{"compound": "cesium copper chloride CsCuCl₆", "space_group": "P-1", "method": "ML-r²SCAN+rVV10", "hole mass [m_e]": 4.2}
{"compound": "BeV gate electrode on amorphous hafnium oxide, with 4.5 interfacial O atoms per nm²", "method": "ML-r²SCAN", "remark": "a learned potential made the glass", "unrelaxed work of separation [J/m²]": 3.29}
{"compound": "Ga₂LiAsS₂ (001) surface", "space_group": "I-4m2", "method": "ML-r²SCAN+rVV10", "ionization energy [eV]": 4.01}
{"compound": "W-Sc-Au compound WSc₂Au₃", "space_group": "Cmcm", "system": "(010) facet", "method": "ML-r²SCAN", "work function [eV]": 4.22}
{"compound": "hafnium zirconium gallium arsenide Hf₆Zr₄Ga₅As₁₅", "space_group": "P-4m2", "method": "ML-r²SCAN+rVV10", "plasma frequency [eV]": 3.68}
{"compound": "ZnCu₂GeS₄", "space_group": "I-4", "system": "cadmium at the sulfur position", "method": "ML-DD-RSH-CAM", "remark": "further charges may be stable", "transition level above valence band (0/-1) [eV]": 2.13}
{"compound": "amorphous In80Mo14Ga6 oxide", "method": "ML-r²SCAN+rVV10", "remark": "a learned potential made the glass", "density [g/cm³]": 6.69}
{"compound": "hafnium cobalt zinc boride Hf₂Co₅ZnB₂", "space_group": "P4/mbm", "method": "ML-PBEsol", "predicted band gap [eV]": 0.00}